Estimates for ideal, clean interfaces

Formula & Method & Remark & Work of separation [J/m²] \\
\hline
P4$_2$/mnm IrO$_2$(110) with a P6/mmm NbB$_2$(0001) overlayer & ML-estimated r²SCAN+rVV10 & - & 4.99 \\
P4/nmm TaMoN(001) with a Pnma Ir$_3$Si$_4$(100) overlayer & ML-estimated r²SCAN+rVV10 & - & 2.03 \\
Cmcm Pd3Te2(110) on I4/mcm TlInSe2(100) & ML-estimated r²SCAN+rVV10 & this method failed a lab check: work of separation & 0.7 \\
Fm-3m Au(110) on R-3c AlF3(10-14) & ML-estimated r²SCAN+rVV10 & this method failed a lab check: work of separation & 0.41 \\
Pm$\bar{3}$m NbIr$_3$(111) with a P6/mmm MgB$_2$(0001) overlayer & ML-estimated r²SCAN+rVV10 & - & 5.7 \\
P63/mmc Ru(0001) on R-3m CaGa2As2(11-20) & ML-estimated r²SCAN+rVV10 & this method failed a lab check: work of separation & 2.67 \\
P-3m1 CaMg2As2(10-11) on Fm-3m Mg2Si(111) & ML-estimated r²SCAN+rVV10 & - & 1.03 \\
Fm$\bar{3}$m TaN(100) with a Fm$\bar{3}$m La(110) overlayer & ML-estimated r²SCAN+rVV10 & - & 2.35 \\
I4/mmm CaO$_2$(001) with a Fm$\bar{3}$m CsH(110) overlayer & ML-estimated r²SCAN+rVV10 & - & 0.48 \\
Pnma LaAsTe(001) on F-43m ZnSe(110) & ML-estimated r²SCAN+rVV10 & - & 0.51 \\
Im-3m W(110) on Fd-3m LuRh2(111) & ML-estimated r²SCAN+rVV10 & - & 5.33 \\
R-3c Ni3C(01-12) on Fddd Ag2SO4(001) & ML-estimated r²SCAN+rVV10 & this method failed a lab check: work of separation & 1.72 \\
Pm-3m ScPt(110) on Pnma NdRhO3(001) & ML-estimated r²SCAN+rVV10 & this method failed a lab check: work of separation & 3.59 \\
Fm$\bar{3}$m MgO(100) with a P4$_2$/mnm GeO$_2$(110) overlayer & ML-estimated r²SCAN+rVV10 & - & 0.89 \\
Fd-3m YIr2(111) on Fm-3m Yb(111) & ML-estimated r²SCAN+rVV10 & - & 2.83 \\
P6$_3$/mmc Ti(0001) with a P6$_3$/mmc Hf(10$\bar{1}$0) overlayer & ML-estimated r²SCAN+rVV10 & - & 4.02 \\
P$\bar{3}$m1 Ni$_2$In$_3$(0001) with an I4/mmm MoSi$_2$(001) overlayer & ML-estimated r²SCAN+rVV10 & - & 1.91 \\
Fm$\bar{3}$m YH$_2$(110) with a Pm$\bar{3}$m NbRh$_3$(100) overlayer & ML-estimated r²SCAN+rVV10 & - & 2.72 \\
P$\bar{3}$m1 SnSe$_2$(0001) with a Fm$\bar{3}$m Co$_2$MnGe(110) overlayer & ML-estimated r²SCAN+rVV10 & this method failed a lab check: work of separation & 1.61 \\
Fm$\bar{3}$m CaF$_2$(111) with a P6$_3$/mcm Ti$_5$Si$_3$(0001) overlayer & ML-estimated r²SCAN+rVV10 & this method failed a lab check: work of separation & 0.84 \\
C2/m TaAs$_2$(10$\bar{1}$) with a P6$_3$/mmc Sr(10$\bar{1}$0) overlayer & ML-estimated r²SCAN+rVV10 & - & 2.17 \\
Im$\bar{3}$m Cr(110) with a P6/mmm LaCu$_2$(10$\bar{1}$1) overlayer & ML-estimated r²SCAN+rVV10 & - & 2.75 \\
Pnma BaCO$_3$(001) with a P6$_3$/mmc Re(0001) overlayer & ML-estimated r²SCAN+rVV10 & this method failed a lab check: work of separation & 0.36 \\
P4/nmm SmSF(001) with an I$\bar{4}$2d CuAlSe$_2$(101) overlayer & ML-estimated r²SCAN+rVV10 & - & 0.41 \\
P-6m2 WN(10-12) on Pm-3m TbMg(100) & ML-estimated r²SCAN+rVV10 & - & 3.51 \\
Ag(111)/PbWO$_4$(101) interface & ML-estimated r²SCAN+rVV10 & this method failed a lab check: a work of adhesion's change between two substrates & 0.54 \\
Pm$\bar{3}$m ScPd$_3$(110) with a Fm$\bar{3}$m Co$_2$FeAl(110) overlayer & ML-estimated r²SCAN+rVV10 & - & 3.83 \\
Pnnm OsP$_2$(101) with a Pnma SrNbO$_3$(101) overlayer & ML-estimated r²SCAN+rVV10 & this method failed a lab check: work of separation & 2.26 \\
P$\bar{3}$m1 Sc$_2$C(0001) with a R$\bar{3}$m Ti$_5$Al$_2$C$_3$(0001) overlayer & ML-estimated r²SCAN+rVV10 & - & 3.1 \\
Fm-3m CeO2(110) on I-42d CuGaS2(101) & ML-estimated r²SCAN+rVV10 & - & 0.84 \\
I4$_1$/amd Sn(101) with a P6$_3$/mmc Ti$_2$InN(0001) overlayer & ML-estimated r²SCAN+rVV10 & - & 3.39 \\
Pm-3m LaPd3(100) on Fm-3m Ag(110) & ML-estimated r²SCAN+rVV10 & - & 2.79 \\